Properties predicted by machine learning for materials that may not exist:

MgCdZnAs2 (space group I41/acd), (101) surface | ML-r²SCAN+rVV10 | ionization potential (IP) 4.43 eV
MoF6 (space group Pnma), (010) surface | ML-r²SCAN+rVV10 | ionization potential (IP) 10.27 eV
ZnBa2O2Te(310) slab (space group P4/mbm, no. 127) | ML-r²SCAN+D4 | ionization potential (IP) 3.41 eV
Ca10As2O7(130) slab (space group Cmc21, no. 36) | ML-DFT-r2SCAN | ionization potential (IP) 2.56 eV
Ge3B2Mo5O24(110) slab (space group C2/m, no. 12) | ML-DFT-r2SCAN | ionization potential (IP) 8.57 eV
Ag2BeSiSe4 (space group Pc), (211) surface | ML-r²SCAN+rVV10 | ionization potential (IP) 5.82 eV
Sc2BaTeS3(130) slab (space group Cmcm, no. 63) | ML-DFT-r2SCAN | ionization potential (IP) 4.73 eV
Ca2PoCl2(11-20) slab (space group R-3m, no. 166) | ML-r²SCAN+rVV10 | ionization potential (IP) 4.79 eV
GaMgNaTe3(010) slab (space group Cm, no. 8) | ML-DFT-r2SCAN | ionization potential (IP) 5.40 eV
Sn3MgCa2O9(101) slab (space group P21, no. 4) | ML-DFT-r2SCAN | ionization potential (IP) 5.96 eV
Sr2CaP2O8(0001) slab (space group R-3m, no. 166) | ML-DFT-r2SCAN | ionization potential (IP) 4.57 eV
molybdenum(VI) oxide (MoO3) (space group R3c, no. 161), (01-12) surface plane | ML-DFT-r2SCAN | ionization potential (IP) 8.46 eV
UO2(SeO3) (space group C2/c), (100) surface | ML-r²SCAN+D4 | ionization potential (IP) 7.29 eV
Mg4Be8Si6Hg3P18(100) slab (space group P1, no. 1) | ML-DFT-r2SCAN | ionization potential (IP) 5.40 eV
PbGeO3 (space group Amm2), (100) surface | ML-DFT-r2SCAN | ionization potential (IP) 5.90 eV
Ta2Mg3O8(010) slab (space group C2/m, no. 12) | ML-DFT-r2SCAN | ionization potential (IP) 6.68 eV
copper antimony ditelluride (CuSbTe2) (space group I-42d, no. 122), (110) surface plane | ML-DFT-r2SCAN | ionization potential (IP) 4.67 eV
MoPO4(001) slab (space group Cmcm, no. 63) | ML-r²SCAN+U | ionization potential (IP) 5.37 eV
Ta2SnO6(101) slab (space group C2/c, no. 15) | ML-r²SCAN+rVV10 | ionization potential (IP) 6.19 eV
Bi2HgSrFr2(010) slab (space group Pmc21, no. 26) | ML-DFT-r2SCAN | ionization potential (IP) 2.05 eV
Al4ZnGeAs6(110) slab (space group I-42d, no. 122) | ML-DFT-r2SCAN | ionization potential (IP) 5.44 eV
MgLaInTe3 (space group Cmcm), (130) surface | ML-r²SCAN+rVV10 | ionization potential (IP) 4.66 eV
CoCuTeO6(010) slab (space group Pc, no. 7) | ML-r²SCAN+U | ionization potential (IP) 7.52 eV
TiHgSO6(010) slab (space group Pbcn, no. 60) | ML-DFT-r2SCAN | ionization potential (IP) 7.88 eV
In2KPTe2(112) slab (space group P-4m2, no. 115) | ML-r²SCAN+rVV10 | ionization potential (IP) 4.98 eV
Ac2LiRbS4(041) slab (space group Cmcm, no. 63) | ML-DFT-r2SCAN | ionization potential (IP) 4.73 eV
AlCu3LiSbO6(13-2) slab (space group C2/c, no. 15) | ML-DFT-r2SCAN | ionization potential (IP) 4.94 eV
C12H6N2S4 (space group P21/c), (10-2) surface | ML-DFT-r2SCAN | ionization potential (IP) 5.33 eV
potassium hexafluoroarsenate (KAsF6) (space group Fm-3m, no. 225), (100) surface plane | ML-DFT-r2SCAN | ionization potential (IP) 9.81 eV
GaOF(11-20) slab (space group P-6m2, no. 187) | ML-DFT-r2SCAN | ionization potential (IP) 8.18 eV
strontium stannate (SrSnO3) (space group Pnma, no. 62), (210) surface plane | ML-DFT-r2SCAN | ionization potential (IP) 6.02 eV
Mo4Ta3Sm7O30(001) slab (space group P-1, no. 2) | ML-DFT-r2SCAN (remark: 4f levels left out) | ionization potential (IP) 7.30 eV